These calculated values have been blurred a little, so none is exact.

The approximate r2SCAN data give the interfacial segregation energy relative to bulk GaP for Br in an interfacial interstitial site of the GaP/Si(001) heterostructure (0.84×10¹⁴ per cm²) as about -0.30 eV.
When the GaAs/Ge(110) interface is treated with approximate HSE06, the ΔE$_v$ (GaAs relative to Ge) is -0.6 eV.
Density functional theory with approximate r2SCAN (VASP, mesh ang: 24) puts the E$_{seg}$ per defect for a Σ3(111) grain boundary in Co with B in hole 1, in a 9-fold cell at -0.13 eV.
Approximate r2SCAN+rVV10 with HSE06 band edges predicts the ΔE$_v$ (bottom layer relative to the top layer) for the LaOBr/PdSe$_2$ vdW heterojunction (remark: this method failed a lab check: barrier for holes) to be about 1.9 eV.
The approximate HSE06 result for the (+1/-1) defect level below the bottom of the conduction band of a magnesium–hydrogen defect pair (Mg$_{Hf}$–H$_{i}$) in ordered Hf$_{0.5}$Zr$_{0.5}$O$_2$ (#7, an ordered alloy) (remark: the host may rearrange around Mg_Hf–H_i(+1)) is about 4.3 eV.
Turning to Sn for Ge in plane 2 (site 4, with 1 Ti, 3 Ge and 1 Si as neighbours) at a contact of amorphous Ti0.33(Si,Ge)0.67 on Si0.5Ge0.5, sample 4, the approximate HSE06+SOC electron injection barrier shift amounts to about -0.16 eV.
The ΔE$_c$ (film relative to the substrate) that approximate r2SCAN+rVV10 with HSE06 band edges assigns to R-3c LaAlO3(11-20) on F-43m CdSe(110) is 2.15 eV.
Approximate HSE06 | Zn substituting for Ge at the interface between GaAs and the Ge(110) substrate (1.46×10¹⁴ per cm²) | ΔE vs. main interface site (Ge site, Ge interior) | about 0.17 eV
For substitutional S on the As site at the In$_{0.5}$Al$_{0.5}$As/In$_{0.5}$Ga$_{0.5}$As(001) interface (1.44×10¹⁴ per cm²), approximate r2SCAN gives the energy for As-site substitution in the seventh In$_{0.5}$Ga$_{0.5}$As atomic plane with respect to the main interfacial site as about -0.04 eV.
Entry for Si on Hf's site next to Ta on Hf's site in HfZrO4 (Pc, an ordered alloy) (remark: some electrons of Si_Hf–Ta_Hf(-4) may be the host's own; Si_Hf–Ta_Hf(-4) may not be converged; some electrons of Si_Hf(-2) may be the host's own): approximate HSE06 binding energy E$_b$ (positive if bound) for (Si$_{Hf}$-Ta$_{Hf}$)$^{-4}$ from Si$_{Hf}^{-2}$ + Ta$_{Hf}^{-2}$ = about 0.1 eV.
For the CdTe (001)/Nb interface (remark: this method failed a lab check: a barrier's change between two contacts on one III–V crystal; this method failed a lab check: a barrier's change between two nitrides or other such compounds on Si or Ge), approximate r2SCAN with HSE06 band edges gives the barrier height Φ$_{Bp}$ as about 0.61 eV.
For sulfur occupying Ge or Si lattice sites at the interface of Si$_{0.75}$Ge$_{0.25}$ on (110)-oriented silicon (0.6×10¹⁴ per cm²) (remark: the alloy is an ordered stand-in), the approximate r2SCAN interfacial segregation energy relative to bulk Si$_{0.75}$Ge$_{0.25}$ is 0.0 eV.
Q: What is the approximate r2SCAN (Ansatz, on VASP's structure, k points: 3) electron injection barrier shift for B substituting for Ge in atomic layer 1 (site 6, coordinated by 1 Ti, 1 Ge and 2 Si) in wide sample 6 of the interface between Si$_{0.5}$Ge$_{0.5}$ and amorphous Ti$_{0.50}$(Si,Ge)0.50? A: about 0.1 eV.
With approximate HSE06+SOC, the ΔE$_c$ (second layer relative to the first layer) for In0.875Ga0.125As0.625P0.375/In0.875Ga0.125As0.4375P0.5625 on InP(001) is 0.24 eV.
